AlSb0.125As0.875/InP heterojunction grown on InP(001) by ML-HSE06+SOC (remark: this method failed a lab check) → conduction band offset of InP with respect to AlAs0.875Sb0.125 -0.36 eV
AlSb0.25P0.75/Si0.40625Ge0.5Sn0.09375 heterojunction grown on Ge(001) by ML-HSE06+SOC (remark: this method failed a lab check) → conduction band offset of Si0.40625Ge0.5Sn0.09375 with respect to AlP0.75Sb0.25 0.20 eV
Hg0.0625Zn0.75Cd0.1875Se/Ga0.125Al0.875As heterojunction grown on GaAs(001) by ML-HSE06+SOC (remark: this method failed a lab check) → conduction band offset of Al0.875Ga0.125As with respect to Hg0.0625Zn0.75Cd0.1875Se 0.52 eV
CdTe0.6875Se0.3125/CdSe heterojunction grown on In0.5Al0.5As(001) by ML-HSE06+SOC (remark: this method failed a lab check) → conduction band offset of CdSe with respect to CdSe0.3125Te0.6875 -0.47 eV
Al0.6875Ga0.3125Sb/In0.5625Ga0.4375As0.125P0.5625Sb0.3125 on InAs(001) by ML-HSE06+SOC (remark: this method failed a lab check) → conduction band offset of In0.5625Ga0.4375As0.125P0.5625Sb0.3125 with respect to Al0.6875Ga0.3125Sb -0.89 eV
In0.1875Al0.625Ga0.1875N/Ga0.125Al0.875N heterojunction grown on GaN(0001) by ML-HSE06+SOC (remark: this method failed a lab check) → conduction band offset of Al0.875Ga0.125N with respect to In0.1875Al0.625Ga0.1875N 1.00 eV
In0.5625Al0.125Ga0.3125As/Hg0.5Zn0.5Se0.6875Te0.3125 heterojunction grown on InP(001) by ML-HSE06+SOC (remark: this method failed a lab check) → conduction band offset of Hg0.5Zn0.5Se0.6875Te0.3125 with respect to In0.5625Al0.125Ga0.3125As -0.22 eV
AlSb/In0.25Al0.75As on AlSb(001) by ML-HSE06+SOC (remark: this method failed a lab check) → conduction band offset of In0.25Al0.75As with respect to AlSb -0.62 eV
Cd0.3125Zn0.6875Se/Cd0.0625Mg0.9375S0.8125Se0.1875 heterojunction grown on Zn0.625Cd0.375Se(001) by ML-HSE06+SOC (remark: this method failed a lab check) → conduction band offset of Cd0.0625Mg0.9375S0.8125Se0.1875 with respect to Zn0.6875Cd0.3125Se 0.80 eV
MgTe0.5625S0.4375/MgTe0.3125Se0.6875 heterojunction grown on Zn0.625Cd0.375Se(001) by ML-HSE06+SOC (remark: this method failed a lab check) → conduction band offset of MgSe0.6875Te0.3125 with respect to MgS0.4375Te0.5625 -0.16 eV
AlSb0.1875As0.8125/InP heterojunction grown on InAs0.75P0.25(110) by ML-HSE06+SOC (remark: this method failed a lab check) → conduction band offset of InP with respect to AlAs0.8125Sb0.1875 -0.60 eV
In0.125Ga0.875As0.125Sb0.875/Al0.9375In0.0625Sb heterojunction grown on In0.875Al0.125As(110) by ML-HSE06+SOC (remark: this method failed a lab check) → conduction band offset of In0.0625Al0.9375Sb with respect to In0.125Ga0.875As0.125Sb0.875 0.35 eV
AlAs/Zn0.5625Mg0.4375S0.625Se0.375 heterojunction grown on GaP(001) by ML-HSE06+SOC (remark: this method failed a lab check) → conduction band offset of Zn0.5625Mg0.4375S0.625Se0.375 with respect to AlAs 0.28 eV
In0.25Al0.75As/Cd0.4375Mg0.5625S0.4375Se0.5625 on InP(001) by ML-HSE06+SOC (remark: this method failed a lab check) → conduction band offset of Cd0.4375Mg0.5625S0.4375Se0.5625 with respect to In0.25Al0.75As -0.42 eV
GaAs/Al0.1875Ga0.8125P on GaAs(001) by ML-HSE06+SOC (remark: this method failed a lab check) → conduction band offset of Al0.1875Ga0.8125P with respect to GaAs -0.01 eV
In0.25Al0.1875Ga0.5625As/Ga0.5In0.5P heterojunction grown on GaAs(110) by ML-HSE06+SOC (remark: this method failed a lab check) → conduction band offset of In0.5Ga0.5P with respect to In0.25Al0.1875Ga0.5625As 0.15 eV
InSb0.0625P0.9375/Ga0.375In0.625P heterojunction grown on InP(110) by ML-HSE06+SOC (remark: this method failed a lab check) → conduction band offset of In0.625Ga0.375P with respect to InP0.9375Sb0.0625 -0.01 eV
GaAs0.4375P0.5625/Ge0.9375Sn0.0625 on GaAs(001) by ML-HSE06+SOC (remark: this method failed a lab check) → conduction band offset of Ge0.9375Sn0.0625 with respect to GaAs0.4375P0.5625 -0.29 eV
Si0.4375Ge0.5Sn0.0625/Ge0.28125Si0.71875 heterojunction grown on GaAs(110) by ML-HSE06+SOC (remark: this method failed a lab check) → conduction band offset of Si0.71875Ge0.28125 with respect to Si0.4375Ge0.5Sn0.0625 -0.19 eV
GaP/AlSb0.4375As0.5625 heterojunction grown on InAs(110) by ML-HSE06+SOC (remark: this method failed a lab check) → conduction band offset of AlAs0.5625Sb0.4375 with respect to GaP 0.95 eV
Ga0.75In0.25P/AlAs heterojunction grown on AlP0.75Sb0.25(001) by ML-HSE06+SOC (remark: this method failed a lab check) → conduction band offset of AlAs with respect to In0.25Ga0.75P -0.18 eV
GaSb/In0.3125Al0.6875P0.875Sb0.125 heterojunction grown on In0.625Ga0.375As(001) by ML-HSE06+SOC (remark: this method failed a lab check) → conduction band offset of In0.3125Al0.6875P0.875Sb0.125 with respect to GaSb -0.34 eV
Al0.5Ga0.5As0.5625P0.4375/GaP0.0625As0.9375 heterojunction grown on GaAs(001) by ML-HSE06+SOC (remark: this method failed a lab check) → conduction band offset of GaAs0.9375P0.0625 with respect to Al0.5Ga0.5As0.5625P0.4375 -0.11 eV
Hg0.3125Mg0.6875Se0.8125Te0.1875/AlAs0.3125P0.4375Sb0.25 heterojunction grown on InP(001) by ML-HSE06+SOC (remark: this method failed a lab check) → conduction band offset of AlAs0.3125P0.4375Sb0.25 with respect to Hg0.3125Mg0.6875Se0.8125Te0.1875 0.36 eV
Al0.5Ga0.5As0.0625Sb0.9375/Hg0.25Cd0.625Mg0.125Se0.625Te0.375 heterojunction grown on InP0.6875Sb0.3125(001) by ML-HSE06+SOC (remark: this method failed a lab check) → conduction band offset of Hg0.25Cd0.625Mg0.125Se0.625Te0.375 with respect to Al0.5Ga0.5As0.0625Sb0.9375 -1.07 eV
ZnTe/In0.125Al0.875As on GaAs0.3125Sb0.6875(110) by ML-HSE06+SOC (remark: this method failed a lab check) → conduction band offset of In0.125Al0.875As with respect to ZnTe -0.64 eV
In0.625Ga0.375As0.0625P0.9375/In0.0625Al0.9375As0.9375P0.0625 heterojunction grown on GaAs(001) by ML-HSE06+SOC (remark: this method failed a lab check) → conduction band offset of In0.0625Al0.9375As0.9375P0.0625 with respect to In0.625Ga0.375As0.0625P0.9375 0.15 eV
Ga0.8125Al0.1875P/Al0.5Ga0.5As0.125P0.875 heterojunction grown on GaP(001) by ML-HSE06+SOC (remark: this method failed a lab check) → conduction band offset of Al0.5Ga0.5As0.125P0.875 with respect to Al0.1875Ga0.8125P -0.21 eV
Mg0.9375Zn0.0625S/Zn0.25Mg0.75S0.6875Se0.3125 heterojunction grown on Ge(001) by ML-HSE06+SOC (remark: this method failed a lab check) → conduction band offset of Zn0.25Mg0.75S0.6875Se0.3125 with respect to Zn0.0625Mg0.9375S -0.16 eV
In0.875Al0.125As0.5625P0.4375/Al0.8125In0.1875As heterojunction grown on InP(001) by ML-HSE06+SOC (remark: this method failed a lab check) → conduction band offset of In0.1875Al0.8125As with respect to In0.875Al0.125As0.5625P0.4375 0.57 eV
In0.25Al0.3125Ga0.4375As0.6875Sb0.3125/GaSb heterojunction grown on InAs(001) by ML-HSE06+SOC (remark: this method failed a lab check) → conduction band offset of GaSb with respect to In0.25Al0.3125Ga0.4375As0.6875Sb0.3125 0.35 eV
AlSb0.3125As0.6875/Al0.25Ga0.75As0.6875P0.3125 heterojunction grown on GaSb(110) by ML-HSE06+SOC (remark: this method failed a lab check) → conduction band offset of Al0.25Ga0.75As0.6875P0.3125 with respect to AlAs0.6875Sb0.3125 -0.69 eV